A fitted model's guesses for known or invented materials.

monolayer Bi$_{2}$Se$_{3}$ on a ZrC(100) electrode | ML-r2SCAN+rVV10 | unrelaxed interfacial cleavage energy 0.57 J m-2
bilayer NbMg2Se3 | ML-r2SCAN+rVV10 (remark: this method failed a lab check) | separation energy per unit area 0.357 J m-2
trigonal Ba$_{3}$CdPa$_{2}$O$_{9}$ [P$\bar{3}$m1] | ML-DFT (r2SCAN) | hole effective mass m$_{h}$* 1.28 m0
PbTi$_{x}$Ge$_{1-x}$O$_{3}$ (x = 0.25)–SrHf$_{x}$Ti$_{1-x}$O$_{3}$ (x = 0.5) heterointerface, coherently strained to (001)-oriented CaTi$_{0.75}$Ge$_{0.25}$O$_{3}$ | an ML model of a dielectric-dependent hybrid + spin-orbit coupling (remark: this method failed a lab check) | conduction band offset of SrHf$_{0.5}$Ti$_{0.5}$O$_{3}$ with respect to PbTi$_{0.25}$Ge$_{0.75}$O$_{3}$ 0.87 eV